Machine-learning estimates for real and hypothetical materials (not simulated directly)

When the (131) surface plane of Zr₆C₅ [C2/m, monoclinic] is calculated with an ML model of the study of adsorption in HSE06+D4 (starting from r2SCAN's structures), the C adsorption energy (HSE06+D4) is 0.29 eV.

We ran ML-RPBE on the (111) surface plane of Pd₄Se [Fdd2, orthorhombic] and found that its RPBE-calculated carbon adsorption energy ΔE_C* is 1.99 eV.